ML estimates (not simulated directly):

Sr2Hg2Te2AsP3 [Pnma, #62] by ML-r2SCAN+rVV10 => conduction-band effective mass 0.33 m_e
C6H13Cl2NO [P-1, #2] by ML-DFT (r2SCAN) => conduction-band effective mass 3.8 m_e
Pr5Y5C4I9Br9 [P-1, #2] by ML-DFT (r2SCAN) => conduction-band effective mass 4.1 m_e
K7RbPo4Br24 [I41/acd, #142] by ML-r2SCAN+rVV10 => conduction-band effective mass 0.88 m_e
C15H12Ag2Y4O6S [P-1, #2] by ML-r2SCAN+rVV10 => conduction-band effective mass 3.4 m_e
RbHoSe2 [R-3m] by ML-r2SCAN+rVV10 => conduction-band effective mass 0.50 m_e
AgGa15O16F16 [P2] by ML-r2SCAN+rVV10 => conduction-band effective mass 4.0 m_e
Ba13Ca2Bi4Sb3As3 [Cmc21, #36] by ML-r2SCAN+rVV10 => conduction-band effective mass 0.57 m_e
LiPbWF8 [I-4] by ML-r2SCAN+U => conduction-band effective mass 7.5 m_e
MgMn2(PO4)2 [P1, #1] by ML-r2SCAN+U => conduction-band effective mass 0.52 m_e
Li7HfNpN6 [R3, #146] by ML-DFT (r2SCAN) => conduction-band effective mass 12.9 m_e
Bi2YTaO7 [Imma] by ML-DFT (r2SCAN) => conduction-band effective mass 0.64 m_e
KSrBe2(AlO3)2F [P63/m, #176] by ML-DFT (r2SCAN) => conduction-band effective mass 0.51 m_e
CaMnAl6SeO12 [P63] by ML-DFT (r2SCAN) => conduction-band effective mass 6.2 m_e
Mg3Sc3Mn5Zn8P9O46 [C2/c, #15] by ML-r2SCAN+U => conduction-band effective mass 3.5 m_e
Li4Tl3CoO8 [R-3m, #166] by ML-DFT (r2SCAN) => conduction-band effective mass 0.50 m_e
CaYInS4 [I422, #97] by ML-r2SCAN+rVV10 => conduction-band effective mass 0.39 m_e
Y3TlGeSe7 [P63] by ML-DFT (r2SCAN) => conduction-band effective mass 0.78 m_e
Tl2HfSi3O9 [P63/m, #176] by ML-DFT (r2SCAN) => conduction-band effective mass 0.73 m_e
CoSnF7 [P21/c, #14] by ML-r2SCAN+U => conduction-band effective mass 33 m_e
In2UBr6 [P-3m1] by ML-r2SCAN+U => conduction-band effective mass 17.8 m_e
NaTiN2O7 [P21/c, #14] by ML-r2SCAN+U => conduction-band effective mass 7.7 m_e
BiGaO2S [P4mm, #99] by ML-DFT (r2SCAN) => conduction-band effective mass 0.28 m_e
CsLiAgPS4 [I-4, #82] by ML-DFT (r2SCAN) => conduction-band effective mass 0.76 m_e
Cs2CdF4 [I4/mmm, #139] by ML-DFT (r2SCAN) => conduction-band effective mass 0.51 m_e
Cs3PbF7 [Cm] by ML-DFT (r2SCAN) => conduction-band effective mass 1.19 m_e
RbLi(NH2)2 [Pnma, #62] by ML-r2SCAN+rVV10 => conduction-band effective mass 0.46 m_e
AuIn5Te8 [C2, #5] by ML-r2SCAN+rVV10 => conduction-band effective mass 0.112 m_e
MgZn2Bi3F15 [C2/c] by ML-r2SCAN+U => conduction-band effective mass 1.64 m_e
BePt3S4 [P42/mmc, #131] by ML-DFT (r2SCAN) => conduction-band effective mass 0.73 m_e
InBiO4 [Cmcm, #63] by ML-r2SCAN+U => conduction-band effective mass 0.206 m_e
BaCaNi4O7 [Cc, #9] by ML-r2SCAN+U => conduction-band effective mass 10.8 m_e